Calculated results with some random noise added

[approximate DFT-HSE06] baddeleyite-type hafnia, Cu-Mg pair (Cuᵢ–Mg_Hf): complex binding energy (Mg_Hf[−2] + Cuᵢ[+1] → (Mg_Hf–Cuᵢ)[−1], isolated defects minus complex) = 1.42 eV
[approximate DFT-HSE06] gallium(III) arsenide, vacancy-Sn pair (VAs–SnGa) (remark: Sn_Ga–v_As can rearrange into a lower defect; v_As can rearrange into a lower defect): complex binding energy (p-type limit, EF = Ev, isolated defects minus complex) = 0.83 eV
[approximate DFT-HSE06] monoclinic zirconium dioxide, Sc-Cl pair (ScZr–ClO): complex binding energy (neutral defects, isolated defects minus complex) = 4.67 eV
[approximate DFT-HSE06] ordered Hf₀.₅Zr₀.₅O₂ in Pc, monoclinic, Ta-C pair (TaHf–CO), alloy with ordered site occupancy: complex binding energy (C_O[−2] + Ta_Hf[+1] → (C_O–Ta_Hf)[−1], isolated defects minus complex) = 1.13 eV
[approximate DFT-HSE06] gallium(III) nitride, Si-Li pair (SiGa–LiGa): complex binding energy (Li_Ga[−1] + Si_Ga[+1] → (Li_Ga–Si_Ga)[0], isolated defects minus complex) = 0.24 eV
[approximate DFT-HSE06] θ-aluminum oxide, Si-Ga pair (SiAl–GaAl): complex binding energy (neutral defects, isolated defects minus complex) = 0.15 eV